Compound, Symmetry, Theory, sum of infrared (IR) band intensities [km/mol]
LiV2S5, P213, ML-r2SCAN+U and HSE06, 2263
La3BiO3P2, Pnma, ML-r2SCAN, 10850
HgGa2S2, P-31m, ML-r2SCAN, 1112
NaCaMn3Tl2O11, C2/c, ML-r2SCAN+U and HSE06, 17024
LiAg3S2, C2/m, ML-r2SCAN, 1677
apatite-type Sr5V3O12Br, -, ML-r2SCAN, 13039
RbRhCl3, C2/c, ML-r2SCAN+U+rVV10 and HSE06, 371
zinc fluoride, R-3m, ML-r2SCAN+rVV10 and r2SCAN, 637
Cu2SiS3, C2, ML-r2SCAN, 1774
RaTe2F10, C2/c, ML-r2SCAN+rVV10 and r2SCAN, 3735
CuMgAlS3, Cm, ML-r2SCAN, 2168
UO2F2, R-3m, ML-r2SCAN+rVV10 and r2SCAN, 1864
CuBe2AlS4, I-42m, ML-r2SCAN, 3898
NaPd2(PO4)3, R-3, ML-r2SCAN, 18345
Li4UO5, P-1, ML-r2SCAN, 7050
BiCrGeO5, C2/c, ML-r2SCAN+U and PBEsol+U, 7495
Na3Sr3GaAs4, P63mc, ML-r2SCAN+rVV10 and r2SCAN, 2422
Mg4NiO5, I4/m, ML-r2SCAN, 5957
TaCu6Bi2As3O18, Cm, ML-r2SCAN, 20170
RbBa(NH2)3, C2/c, ML-r2SCAN, 2435
NaYSe2, R-3m, ML-r2SCAN, 1044
Ba2BiTaO6, Fm-3m, ML-r2SCAN, 16810
BaMgVF6, P312, ML-r2SCAN+U and HSE06, 2098
Ra2GeB2O7, P-421m, ML-r2SCAN, 9642